Neural-network predictions for possibly hypothetical materials.

ScMnCoSi2 (space group P4/nmm) by ML-r2SCAN → ħω_p 2.81 eV
a-Mg-Si-O-N (cation ratio Mg:Si = 69:31, N/(N+O) = 0.38) by an ML model of a learned potential → density (d) 2.87 g/cm^3